Surrogate-model predictions

α-Li3N(10-10)/cubic C(110) / ML-estimated r2SCAN+rVV10 / ideal work of separation (W_sep) 0.98 J/m^2
orthorhombic Y4C5(010)/bcc V(110) / ML-estimated r2SCAN+rVV10 / ideal work of separation (W_sep) 4.24 J/m^2
In(101) on In2O3(11−20) (corundum structure) / ML-estimated r2SCAN+rVV10 (remark: this method failed a lab check: a work of adhesion's change between two substrates) / separation work 1.04 J/m^2
bcc W(100)/cubic RuSi(100) / ML-estimated r2SCAN+rVV10 (remark: this method failed a lab check: work of separation) / ideal work of separation (W_sep) 4.93 J/m^2
tetragonal Nb5Se4(110)/CaFe2O4-type SrY2O4(001) / ML-estimated r2SCAN+rVV10 (remark: this method failed a lab check: work of separation) / ideal work of separation (W_sep) 0.87 J/m^2
hcp Tl(10-11)/tetragonal Ba2ZnN2(110) / ML-estimated r2SCAN+rVV10 (remark: this method failed a lab check: work of separation) / ideal work of separation (W_sep) 0.72 J/m^2
La(111) deposited on AlN(11−20) / ML-estimated r2SCAN+rVV10 (remark: this method failed its lab check) / separation work 2.09 J/m^2
CuZn(110) deposited on AlF3(11−20) / ML-estimated r2SCAN+rVV10 (remark: this method failed a lab check: a work of adhesion's change between two substrates) / separation work 0.27 J/m^2
cubic Fe(110)/orthorhombic ZrGe2(021) / ML-estimated r2SCAN+rVV10 / ideal work of separation (W_sep) 2.91 J/m^2
Pa-3 ZnSe2(100) on F-43m GaSb(110) / ML-estimated r2SCAN+rVV10 / ideal work of separation (W_sep) 0.45 J/m^2
Fm-3m KF(100) on I4/mmm Ba2ZnN2(001) / ML-estimated r2SCAN+rVV10 / ideal work of separation (W_sep) 0.4 J/m^2
hexagonal NbN(10-11)/trigonal AgScSe2(10-10) / ML-estimated r2SCAN+rVV10 (remark: this method failed a lab check: work of separation) / ideal work of separation (W_sep) 2.23 J/m^2